TiB5Mo3Ir9 [Cm] by ML-r²SCAN => predicted VBM–CBM gap 0.00 eV
SiGe(100)/MoIr3 interface by ML-r2SCAN with HSE06 band edges (remark: this method failed a lab check) => n-type barrier height 0.74 eV